Machine-learning estimates for known or invented materials.

With ML-DFT-r2SCAN, we obtain for the (110) facet of Lu4Ti3S [Cmmm] a surface energy of 1.29 J/m².
Calculations on the Ge(110)–CoSn2 interface with ML-r2SCAN with HSE06 band edges (remark: this method failed a lab check) yield an electron barrier of 0.64 eV.
With ML-r2SCAN with HSE06's shift, we obtain for amorphous Si84Nb16 oxide (remark: a learned potential made the glass; this method failed a lab check) a predicted Tauc gap of 5.11 eV.
Calculations on a vacant lithium site in KLiSnSe2 [C2/m] (in the growth environment that most promotes this defect) with ML-r2SCAN with HSE06 band edges (remark: further charges may be stable) yield a formation energy with Fermi level in mid gap of 0.32 eV.
With ML-r2SCAN+rVV10, we obtain for monolayer PbI2 on Pd(111) a unrelaxed work of separation of 1.11 J/m².
Calculations on the (201) surface of Li3GeO3(NH2) [P4/nmm] with ML-DFT-r2SCAN yield a surface energy of 0.65 J/m².
Calculations on La and Ti on each other's sites in La9Ti7Be2O4 [P2] (charge: 0) with ML-DFT-r2SCAN yield an energy to exchange two nearby atoms of 1.68 eV.
Calculations on Sr and In on each other's sites in Sr4In6O13 [Iba2] (charge: 0) with ML-DFT-r2SCAN yield an energy to exchange two nearby atoms of 1.21 eV.